Values estimated by a neural network (not first-principles results):

ML-r²SCAN predicts that the (10-12) facet of titanium zirconium nitride (TiZr2N3) (space group P-3m1) has a DFT-r2SCAN adsorption energy of atomic fluorine of -2.54 eV. ML-r²SCAN predicts that intermetallic PdRu5Ga4(110) surface (space group P4/mmm) has a r2SCAN-calculated adsorption energy E_ads for H2O of -0.49 eV. ML-RPBE predicts that intermetallic TcCo(001) surface (space group Pmma) has a RPBE ΔE_ads(*N) of -0.87 eV. ML-RPBE predicts that La3MgSnGeRh(001) surface (space group Pmmm) has a RPBE ΔE_ads(*C) of 2.75 eV. ML-r²SCAN gives intermetallic V2YMo2(01-12) surface (space group R-3m) a r2SCAN-calculated adsorption energy E_ads for CO of -3.15 eV. ML-r²SCAN gives the (101) surface of BeAl2SiAs4 (space group I-42m) a DFT-r2SCAN adsorption energy of atomic hydrogen of -0.53 eV. ML-RPBE gives intermetallic MgAu2(110) surface (space group I4/mmm) a RPBE ΔE_ads(*O) of 1.24 eV. ML-RPBE predicts that fcc niobium metal(211) surface has a RPBE ΔE_ads(*N) of -2.20 eV. ML-RPBE predicts that intermetallic Nd2Fe2Cu(010) surface (space group Cmmm) has a RPBE ΔE_ads(*O) of -2.18 eV. ML-RPBE gives the (011) facet of iridium gallium germanide (IrGaGe2) (space group Cmcm) a RPBE ΔE_ads(*Cl) of -0.80 eV. ML-r²SCAN predicts that the (110) facet of zirconium oxide (Zr3O) (space group P42/n) has a DFT-r2SCAN adsorption energy of atomic chlorine of -2.99 eV. ML-RPBE predicts that intermetallic AgGa6Al2(0001) surface (space group P-6m2) has a RPBE ΔE_ads(*O) of -0.10 eV. ML-r²SCAN gives the (001) surface of V2GeSiBi2 (space group P21/m) a DFT-r2SCAN adsorption energy of atomic hydrogen of 0.14 eV. ML-r²SCAN predicts that the (01-15) surface of Tl2HfS2 (space group R-3m) has a DFT-r2SCAN adsorption energy of atomic hydrogen of 0.11 eV. an ML model of the study of adsorption in HSE06+D4 (starting from r2SCAN's structures) predicts that the (100) facet of tantalum ruthenium telluride (Ta5Ru2Te2) (space group Cmce) has a S adsorption energy (HSE06+D4) of -0.66 eV. ML-RPBE predicts that the (0001) facet of platinum germanide (PtGe64) (space group R-3m) has a RPBE ΔE_ads(*H) of -0.22 eV.